# Output of a DFT surrogate for real and hypothetical materials (not calculations)

We ran ML-DFT (r2SCAN) on Ti3W5 in R3m and found that its rigidity modulus is 80 GPa. When melt-quenched amorphous ZnO-GeO2-WO3 (32 mol% GeO2 and 23 mol% WO3, balance ZnO) is calculated with ML-r2SCAN with HSE06's shift (remark: a learned potential made the glass; this method failed a lab check), the predicted Tauc optical gap is 4.20 eV. We ran ML-DFT (r2SCAN) on the (113) face of tetragonal SmZrNi6 in P4/mmm, #123 and found that its E_vac − E_F is 3.79 eV. We ran ML-DFT (r2SCAN) on the a-SiO2/a-HfO2 interface with V–U oxide interlayer (cation ratio 75:25) (remark: a learned potential made the glass; this method failed a lab check; the HfO2 is largely crystalline) and found that its threshold voltage shift ΔV_th is -0.241 V. We ran ML-hybrid DFT (HSE06) on the (010) face of monoclinic Ag3Fe2(PO4)3 in C2/c, #15 (from the bulk band edges) and found that its VBM depth below vacuum is 7.31 eV. When rhombohedral TaLa5 in R-3m, #166 is calculated with ML-DFT (r2SCAN), the plasma energy ħω_p is 3.01 eV. We ran ML-HSE06 + SOC on the InGaP (In content 12.5%)/AlGaAs (Al content 37.5%) heterojunction, pseudomorphic on GaAs(001) (remark: this method failed a lab check) and found that its valence band step from Al0.375Ga0.625As to In0.125Ga0.875P is -0.12 eV. We ran ML-DFT (r2SCAN) on Ir with Ga in solid solution (850 K) and found that its ΔG_seg at grain boundaries is -0.41 eV. When the (001) surface of ScCN2 in P21/c (from the bulk band edges) is calculated with ML-r2SCAN+rVV10, the VBM depth below vacuum is 5.69 eV. We ran ML-r2SCAN+rVV10 on bilayer AgSe (remark: this method failed a lab check) and found that its interfacial work of separation is 0.383 J/m². We ran ML-r2SCAN+rVV10 on trigonal Rb2SnAs2O6 in P-3m1, #164 (temp. 300 K) and found that its lattice thermal conductivity without isotope scattering is 3.17 W m-1 K-1. We ran ML-DFT (r2SCAN) on K2CdGeO4 in P-1 and found that its static relative permittivity is 8.2. We ran ML-r2SCAN+rVV10 on rhombohedral RbGeSb in R3m, #160 and found that its formation energy from the elements is -0.32 eV per atom. We ran ML-DFT (r2SCAN) on amorphous SiO2/HfO2 with an oxide layer of 75% Dy and 25% Pr (remark: a learned potential made the glass; this method failed a lab check; the HfO2 is largely crystalline) and found that its threshold voltage shift ΔV_th is -0.449 V. We ran ML-DFT (r2SCAN) on AgAu4Zn3 in I4/mmm and found that its plasma energy ħω_p is 8.33 eV. When monolayer ZrSe3 on Ag(100) is calculated with ML-r2SCAN+rVV10, the work of separation without relaxation is 1.18 J/m². We ran ML-DFT (r2SCAN) on monoclinic BiAlRh2S6 in P21/m, #11 and found that its predicted band gap is 0.95 eV. We ran ML-DFT (r2SCAN) on Rh with As in solid solution (700 K) and found that its ΔG_seg at grain boundaries is -0.86 eV. We ran ML-r2SCAN with hybrid band edges on the a-Nb0.7Zr0.3O2.01N0.22/InP insulator-semiconductor interface (remark: a learned potential made the glass; this method failed a lab check) and found that its conduction band offset (barrier for electrons) is 1.21 eV. We ran ML-DFT (r2SCAN) on an isolated Y solute atom in cubic copper (Cu) in P4132, #213 and found that its solution energy E_sol (elemental solute reference) is 0.81 eV. When cubic CaF2(110) deposited on tetragonal BaTiO3(100) is calculated with ML-r2SCAN+rVV10 with HSE06 band edges, the valence band step from BaTiO3 to CaF2 is -2.73 eV. We ran ML-r2SCAN+D4 on trigonal Gd2PSe3 in P-3m1, #164 and found that its predicted band gap is 0.08 eV. We ran ML-DFT (r2SCAN) on rhombohedral SnHfF6 in R-3, #148 and found that its K_0 is 12.5 GPa. When crystalline TaC on amorphous HfSiO4 is calculated with ML-DFT (r2SCAN) (remark: a learned potential made the glass), the ideal work of separation with unrelaxed surfaces is 1.28 J/m². When monoclinic SrNiGe2O6 in C2/c, #15 (temp. 300 K) is calculated with ML-r2SCAN+U, the lattice thermal conductivity without isotope scattering is 5.6 W m-1 K-1. We ran ML-r2SCAN+rVV10 on triclinic C34H30O8 in P-1, #2 and found that its K_0 is 13.7 GPa. We ran ML-DFT (r2SCAN) on the (11-21) face of hexagonal Ti8In3Co3W14 in P6/m, #175 and found that its E_vac − E_F is 4.18 eV. We ran ML-DFT (PBEsol) on the (102) face of monoclinic KMg2TaMo2O9 in P2/m, #10 and found that its E_surf is 1.21 J/m². We ran ML-r2SCAN+rVV10 on melt-quenched amorphous Ga11Se23Ta58Y8 (remark: a learned potential made the glass) and found that its E-modulus is 106 GPa. When the platinum vacancy (V_Pt) in orthorhombic platinum disulfide (PtS2) in Pbca, #61 (Δμ at the growth limit of lowest defect ΔH_f) is calculated with ML-r2SCAN+rVV10 with HSE06 band edges (remark: further charges may be stable), the energy of defect formation with the Fermi level at the gap centre is 1.59 eV. When the fluorine vacancy (V_F) in orthorhombic ZrAl5Pb6F31 in Amm2, #38 is calculated with ML-r2SCAN with HSE06 band edges (remark: further charges may be stable), the charge-state transition level (+1/0) referenced to the VBM is 5.24 eV. We ran ML-DFT (r2SCAN) on the neutral platinum vacancy (V_Pt) in tetragonal BaPt2Zn2 in I4/mmm, #139 (Pt-rich limit) and found that its defect formation energy is 1.72 eV.